# Properties predicted by machine learning for materials that may not exist (not calculations)

Zn3Mg3Lu2As3N3 (space group P63/mcm) by ML-r²SCAN -> E_form -0.95 eV per atom
Zr2Be2Te (space group P-6m2) by ML-LDA -> E_form -0.50 eV per atom
IrY4SeS2 (space group P2/m) by ML-r²SCAN -> E_form -1.85 eV per atom
In2PtPd8 (space group C2/m) by ML-r²SCAN -> E_form -0.33 eV per atom
Sb4Se5O (space group P-1) by ML-r²SCAN+rVV10 -> E_form -0.46 eV per atom
In12RuY4 (space group Im-3m) by ML-r²SCAN -> E_form -0.46 eV per atom
Hf7Te8Mo3Se2S6 (space group P-3m1) by ML-r²SCAN -> E_form -1.14 eV per atom
Cr2Ta6YSr7N16 (space group P4mm) by ML-r²SCAN -> E_form -1.30 eV per atom